Predictions of a model fitted to DFT for known or invented materials (not first-principles results)

[ML-r2SCAN meta-GGA] Al2 O7 Sn2 [Fd-3m], neutral vacancy on the tin sublattice (VSn), Sn-rich limit: formation energy = 9.63 eV
[ML-r2SCAN meta-GGA] In3Ti8O17 [C2/m], neutral O vacancy, O-rich: formation energy = 5.14 eV
[ML-r2SCAN meta-GGA] Nb4 O15 Sr5 [P-3c1], neutral vacancy on the oxygen sublattice (VO), O-rich limit: formation energy = 5.97 eV
[ML-r2SCAN meta-GGA] Li28 N32 Zr17 [Cm], neutral vacancy on the nitrogen sublattice (VN), N-rich limit: formation energy = 3.79 eV
[ML-r2SCAN+rVV10] Co2 Ge1 Mg1 Se3 Te1 [Cm], neutral vacancy on the cobalt sublattice (VCo), Co-rich limit: formation energy = 0.45 eV
[ML-r2SCAN meta-GGA] MgZr4N5 [I4/m], neutral N vacancy, N-rich: formation energy = 3.93 eV
[ML-r2SCAN+rVV10] K2 Li2 Te4 U1 [C2/m], neutral vacancy on the potassium sublattice (VK), K-rich limit: formation energy = 2.96 eV
[ML-r2SCANh] K16Ti15OsS40 [P1], neutral S vacancy, S-rich: formation energy = 1.59 eV